Surrogate-model predictions

At the ML-r2SCAN+rVV10 level, Fm-3m PbTe(100)/P6_3mc CdSe(11-20) shows a separation work of 0.29 J m-2. At the ML-r2SCAN+rVV10 level, P-3m1 BaMg2Sb2(10-11)/P-3m1 Nd2O2Se(01-11) shows a separation work of 0.69 J m-2. According to ML-r2SCAN+rVV10, I4/mcm CsN3(100)/Fm-3m CaF2(111) has a separation work of 0.35 J m-2. At the ML-r2SCAN+rVV10 level, I4/mcm Ta2Si(101)/P6_3/mmc C(0001) shows a separation work of 0.7 J m-2. According to ML-r2SCAN+rVV10, Fd-3m Bi2Sn2O7(110) on I-42m Cu2HgGeS4(110) has a separation work of 0.54 J m-2. At the ML-r2SCAN+rVV10 level, C2/c ZrMo2O8(20-1)/P6_3/mmc BN(0001) shows a separation work of 0.26 J m-2. According to ML-r2SCAN+rVV10, I4/mmm NbPd3(001) on Im-3m K(111) has a separation work of 1.34 J m-2. According to ML-r2SCAN+rVV10, TiAl(101)/LiGaO2(010) (remark: this method failed a lab check: a work of adhesion's change between two substrates) has an ideal work of separation (W_sep) of 2.32 J m-2. At the ML-r2SCAN+rVV10 level, I4_1/amd YSi2(001)/I4_1/a SrWO4(101) (remark: this method failed a lab check: work of separation) shows a separation work of 0.54 J m-2. At the ML-r2SCAN+rVV10 level, Cmcm CrB(021)/Fm-3m Al(111) shows a separation work of 4.78 J m-2. At the ML-r2SCAN+rVV10 level, Pnma Co2Si(100)/Immm Ti3B4(001) shows a separation work of 5.6 J m-2. At the ML-r2SCAN+rVV10 level, P63/mmc Re(0001) on R-3m NaHoS2(0001) (remark: this method failed a lab check: work of separation) shows a separation work of 0.5 J m-2. According to ML-r2SCAN+rVV10, P4/nmm Ta2Se(001)/Fm-3m YN(100) (remark: this method failed a lab check: work of separation) has a separation work of 0.75 J m-2. At the ML-r2SCAN+rVV10 level, P6/mmm YbSi2(11-20)/Pm-3n V3Sb(100) shows a separation work of 2.73 J m-2. According to ML-r2SCAN+rVV10, Pnnm FeAs2(101)/P6_3/mmc InGaO3(11-20) has a separation work of 1.42 J m-2. At the ML-r2SCAN+rVV10 level, R32 Ni3S2(10-11)/Cmcm ZrSi(010) shows a separation work of 1.87 J m-2. According to ML-r2SCAN+rVV10, Pm-3m MgPd(111)/Cmcm Nb2B3(010) has a separation work of 3.39 J m-2. According to ML-r2SCAN+rVV10, Pm-3m ScAl3(110) on Fm-3m LiF(100) (remark: this method failed a lab check: work of separation) has a separation work of 0.61 J m-2. According to ML-r2SCAN+rVV10, Fd-3m LuIr2(111)/Pm-3m ThRh3(111) has a separation work of 3.8 J m-2. According to ML-r2SCAN+rVV10, P6_3/mmc Mg(10-10)/Pbam Ru5Si3(010) has a separation work of 2.82 J m-2. At the ML-r2SCAN+rVV10 level, P-3m1 PtTe2(0001)/Pm-3m CsPbF3(100) (remark: this method failed a lab check: work of separation) shows a separation work of 0.32 J m-2. At the ML-r2SCAN+rVV10 level, P6_3/mmc CuS(0001)/Pm-3n V3Si(111) shows a separation work of 4.28 J m-2. At the ML-r2SCAN+rVV10 level, P42/mnm V8N(110) on Fm-3m Cu(111) shows a separation work of 3.5 J m-2. According to ML-r2SCAN+rVV10, Cmcm SrSn(111)/I-42d CuGaSe2(110) (remark: this method failed a lab check: work of separation) has a separation work of 1.16 J m-2.